At the ML-r²SCAN+U level, Sn3B2Si3O12 in Ia-3d, #230 (remark: without LO-TO splitting) shows an ω_max(Γ) of 1152 cm-1.
At the ML-r²SCAN level, IrSr/Al2O3 (remark: a learned potential made the glass; this method failed a lab check) shows an effective work function of 3.29 eV.
At the ML-PBEsol level, La2ZnTiO6 in P-1 shows a modulus of rigidity (G) of 58 GPa.
According to ML-r²SCAN, the (021) ZnSrSi2 surface in Cmcm, #63 has a surface energy per unit area of 0.79 J/m².
According to ML-PBEsol, the (041) BaGe3 surface in Cmcm, #63 has an electron work function of 3.40 eV.
At the ML-r²SCAN with HSE06 band edges level, H-terminated diamond(110) covered by Ca2N (remark: this method failed a lab check) shows a φBn of 4.05 eV.
According to ML-HSE06, the (011) surface of CdNb2O4 in Pbcm (from the bulk band edges) has an ionization energy of 4.04 eV.
According to ML-r²SCAN with HSE06 band edges, CoAl on AlN(0001) (remark: this method failed a lab check) has a φBn of 2.61 eV.
According to ML-r²SCAN, the (2-1-12) surface of Li3AgAu2Ga6O12 in P-31m has an ionization energy of 4.97 eV.
According to ML-r²SCAN, Ga3MgLa in Cmcm, #63 has a free-carrier plasma frequency of 3.66 eV.
At the ML-r²SCAN level, CuAl2P4O14 in P2_1, #4 shows a predicted E_gap of 1.61 eV.
According to ML-r²SCAN, Pd2Sn2MnSc3La in I-4m2, #119 has a bulk modulus K of 84 GPa.